Approximate values from a learned model (not calculations)

Calculations on Cd2SeTe(110) contacted by Hf2Ga3 with ML-DFT (r2SCAN) yield an interface energy E_int of 0.7 J/m².

Calculations on the In0.25Ga0.75As0.1875Sb0.8125/In0.25Al0.75As0.25P0.75 heterojunction, coherently strained to (001)-oriented Al0.1875Ga0.8125P with ML-HSE06 + SOC (remark: this method failed a lab check) yield a valence band step from the second layer to the first layer of 1.9 eV.

Calculations on Zr3Al/amorphous Al2O3, with 2 interfacial O atoms per nm² with ML-DFT (r2SCAN) (remark: a learned potential made the glass; this method failed a lab check) yield an effective work function of 3.7 eV.

Calculations on non-crystalline Si0.52N0.43C0.05 (ρ = 2.618 g/cm³) with ML-r2SCAN+rVV10 (remark: a learned potential made the glass) yield a formation energy per atom of -0.7 eV atom⁻¹.